# Predictions of a model fitted to DFT for materials that may not exist

## orthorhombic KInMo₂O₈ (space group Fmmm), neutral oxygen monovacancy, oxygen-rich environment
ML-r2SCAN meta-GGA results
formation energy: 4.44 eV

## monoclinic AgNiGaSe₃ (space group Cm)
ML-r2SCAN meta-GGA results
mean κ_lat at 300 K with no phonon–isotope scattering (r2SCAN phonon BTE): 1.56 W/m·K

## V₃Ni/a-Al₂O₃
ML-r2SCAN meta-GGA results
remark: a learned potential made the glass; this method failed a lab check
effective work function: 4.03 eV

## Hf3TiB4N8 (space group P21), (001) surface
ML-DFT (PBEsol) results
surface formation energy: 1.33 J/m2

## Hf on AlGaN2(000-1)
ML-r2SCAN with HSE06 band edges results
remark: this method failed a lab check
electron barrier height: 1.00 eV

## Pr3O4Br (space group Cmcm)
ML-HSE06 hybrid DFT results
E_f: -3.29 eV per atom

## hexagonal ruthenium metal (space group P6₃/mmc), dilute-limit S incorporation
ML-r2SCAN meta-GGA results
ΔH_sol (elemental solute reference): 1.65 eV

## triclinic C₁₀H₁₃IO₅S (space group P1̄)
ML-r2SCAN+rVV10 results
CBM effective mass: 6.0 m_0

## Sr-terminated SrHfO₃(101) (orthorhombic perovskite structure) with a Re(0001) overlayer
ML-r2SCAN+rVV10 with HSE06 band edges results
electron barrier height: 2.35 eV

## low-cristobalite gallium orthophosphate, interstitial gallium, growth conditions giving the lowest defect formation energy
ML-r2SCAN with HSE06 band edges results
remark: further charges may be stable
defect formation energy at mid-gap: 2.38 eV

## cubic Mg₃BeSe₄ (space group P4̄3m)
ML-HSE06 hybrid DFT results
high-frequency dielectric constant: 4.53

## crystalline C3ReN4 on amorphous Al2O3
ML-r2SCAN meta-GGA results
remark: a learned potential made the glass; this method failed a lab check
effective work function: 4.35 eV

## CrSi₂(101̄0) [P6₂22] covered by Bi(0001) [R3̄m]
ML-r2SCAN+rVV10 results
remark: this method failed a lab check
work of separation: 1.49 J/m2

## orthorhombic LaScAs₂O₈ (space group Pmn2₁)
ML-r2SCAN meta-GGA results
CBM effective mass: 0.94 m_0

## tetragonal Zr₄CuSi(001) surface (space group P4/mcc)
ML-r2SCAN meta-GGA results
work function φ: 4.18 eV

## trigonal H₃SbO₄ (space group P3̄m1)
ML-r2SCAN meta-GGA results
predicted band-gap energy: 3.38 eV

## orthorhombic EuAl₂Ge (space group Pnma)
ML-r2SCAN meta-GGA results
B_0: 61 GPa

## TiInAlO4 (space group Cmcm)
ML-HSE06 hybrid DFT results
remark: without LO-TO splitting
top zone-centre optical mode: 917 cm-1

## In₀.₈₇₅Ga₀.₁₂₅As₀.₄₃₇₅P₀.₅₆₂₅/In₀.₅₆₂₅Al₀.₂₅Ga₀.₁₈₇₅As₀.₈₁₂₅P₀.₁₈₇₅ heterojunction on a (110) Zn₀.₁₂₅Mg₀.₈₇₅Se substrate
ML-HSE06 with spin–orbit coupling results
remark: this method failed a lab check
CBO (In₀.₅₆₂₅Al₀.₂₅Ga₀.₁₈₇₅As₀.₈₁₂₅P₀.₁₈₇₅ relative to In₀.₈₇₅Ga₀.₁₂₅As₀.₄₃₇₅P₀.₅₆₂₅): 0.17 eV

## orthorhombic LiSe(100) surface (space group Pbca)
ML-r2SCAN meta-GGA results
surface formation energy: 0.27 J/m2

## Ba2P2TeO9 (space group P-1), (10-1) surface
ML-r2SCAN meta-GGA results
valence band maximum below the vacuum level: 6.14 eV

## orthorhombic Ba₃GaAs₃ (space group Pnma)
ML-r2SCAN+rVV10 results
hole eff. mass: 0.84 m_0

## MgTe(101̄0) [P6₃mc]/Bi₂GeTe₄(0001) [R3̄m] interface
ML-r2SCAN+rVV10 with HSE06 band edges results
VBO (MgTe relative to Bi₂GeTe₄): -0.45 eV

## orthorhombic Rb₃VTe₄ (space group Pnma)
ML-r2SCAN+rVV10, quasi-harmonic to first order results
direction-averaged linear expansion coefficient α_L(300 K) computed with the r2SCAN functional: 29.5 ×10⁻⁶ K⁻¹